formula & method & remark & formation energy per atom (E_form) [eV per atom] \\
\hline
amorphous Te-S-Ta (19 at.% S and 12 at.% Ta, balance Te) & ML-r2SCAN+rVV10 & a learned potential made the glass & -0.13 \\
amorphous titanium tantalum bismuth scandium oxide (Ta/(Ti+Ta+Bi+Sc) = 0.3, Bi/(Ti+Ta+Bi+Sc) = 0.27, Sc/(Ti+Ta+Bi+Sc) = 0.12) & ML-r2SCAN+rVV10 & a learned potential made the glass & -2.84 \\